# Surrogate-model predictions (not calculations)

Fe5Ca6O15 (#1) by ML-r2SCAN+U shifted to the HSE06 gap => n(589 nm) 2.50
HgCs6F8 (#148) by ML-r2SCAN shifted to the HSE06 gap => n(589 nm) 1.55
PbK2F6 (#225) by ML-r2SCAN shifted to the HSE06 gap => n(589 nm) 1.47
AgV4Cs7Cl20F4 (#2) by ML-r2SCAN+U+rVV10 shifted to the HSE06 gap => n(589 nm) 1.92
ScY2Na3Se6 (#12) by ML-r2SCAN+rVV10 shifted to the HSE06 gap => n(589 nm) 2.55
Fe4Sr3TeO12 (#4) by ML-r2SCAN shifted to the HSE06 gap => n(589 nm) 2.12
K4I3Br (Cmmm) by ML-r2SCAN+rVV10 shifted to the HSE06 gap => n(589 nm) 1.73
Hf2BeBaN4 (#63) by ML-r2SCAN shifted to the HSE06 gap => n(589 nm) 2.88